crystal & method & remark & Schottky barrier to the conduction band [eV] \\
\hline
Ti3SiC2 on BAs(110) & ML-r²SCAN with HSE06 band edges & this method failed a lab check & 1.42 \\
TaPd$_2$/GaN(0001) contact & ML-r²SCAN with HSE06 band edges & this method failed a lab check & 0.66 \\
TaRu/CdTe(001) contact & ML-r²SCAN with HSE06 band edges & this method failed a lab check & 0.44 \\
RhSn/In$_2$AsP(110) contact & ML-r²SCAN with HSE06 band edges & this method failed a lab check & -0.02 \\